Crystal; Symmetry; System; Method; Remark; Ionization potential [eV]
Li2WO4·H2O (010); Ama2, no. 40; from the bulk band edges; ML-HSE06; -; 8.31
Na2CuSiO4; Pc; (010) surface, from the bulk band edges; ML-r2SCAN+U; -; 4.81
NbPO4 (100); P21/m, no. 11; from the bulk band edges; ML-r2SCAN+rVV10; -; 5.36
Sm2NiO4; C2/m; (001) surface, from the bulk band edges; ML-r²SCAN; 4f levels left out; 5.30
MgVTe3O13; R3; (0001) surface, from the bulk band edges; ML-r2SCAN+U; -; 9.09
GaCoSeO6; P-31c; (10-12) surface, from the bulk band edges; ML-HSE06; -; 9.17
KNaZnO2 (10-11); R-3m, no. 166; from the bulk band edges; ML-r²SCAN; -; 3.09
Ag2CdPbS4 (010); Pc, no. 7; from the bulk band edges; ML-r2SCAN+rVV10; -; 5.86
K3BiSe3 (110); P213, no. 198; from the bulk band edges; ML-r2SCAN+rVV10; -; 4.83
K2Li2TiS4 (001); P42/mcm, no. 132; from the bulk band edges; ML-r²SCAN; -; 3.85
BaNiCo2F8; P-4m2; (100) surface, from the bulk band edges; ML-HSE06; -; 7.13
La2Mo2O9 (2-10); P1, no. 1; from the bulk band edges; ML-r²SCAN; -; 7.22
Sc2Ti2O7 (111); C2/m, no. 12; from the bulk band edges; ML-r²SCAN; -; 7.04
LaSiSbSe6 (0001); P-31c, no. 163; from the bulk band edges; ML-HSE06; -; 6.35
Y3AuPbS7; P63; (11-20) surface, from the bulk band edges; ML-r²SCAN; -; 4.83
MgScGa10Cu2O20 (110); I212121, no. 24; from the bulk band edges; ML-r²SCAN; -; 6.04
NbZn3Sb2Se7 (010); Cc, no. 9; from the bulk band edges; ML-r2SCAN+rVV10; -; 4.80
SrTeO4 (11-1); P21/c, no. 14; from the bulk band edges; ML-HSE06; -; 7.97
ZnSnF6 (0001); P-31c, no. 163; from the bulk band edges; ML-HSE06; -; 12.06
BrMgNiF6; C2/c; (001) surface, from the bulk band edges; ML-r2SCAN+U; -; 8.15
CaMgF4 (001); Cmc21, no. 36; from the bulk band edges; ML-r2SCAN+rVV10; -; 9.06
ordered Mg0.5Cd0.5Te (001); I-42d, no. 122; from the bulk band edges; ML-r²SCAN; -; 6.29
Be2BPN4; I-4; (121) surface, from the bulk band edges; ML-HSE06; -; 7.90
HoTaO4 (103); P43212, no. 96; from the bulk band edges; ML-HSE06; 4f levels left out; 8.38
Na3Er3Te4Se2 (031); Imm2, no. 44; from the bulk band edges; ML-HSE06; 4f levels left out; 5.02
Cu2CoScO5 (110); Cmce, no. 64; from the bulk band edges; ML-r²SCAN; -; 5.29
Ba2Bi2O2Se3; C2/m; (001) surface, from the bulk band edges; ML-HSE06; -; 5.19
FeNbO6 (-111); P-1, no. 2; from the bulk band edges; ML-HSE06; -; 8.52
Y2MnMoO6; P21/c; (001) surface, from the bulk band edges; ML-r2SCAN+U; -; 3.51
RbMnInS3 (010); Cm, no. 8; from the bulk band edges; ML-HSE06; -; 5.83
Ba2FeRuPtO7; Aea2; (100) surface, from the bulk band edges; ML-HSE06; -; 3.76
Ca2Ge (311); Fm-3m, no. 225; from the bulk band edges; ML-r²SCAN; -; 3.18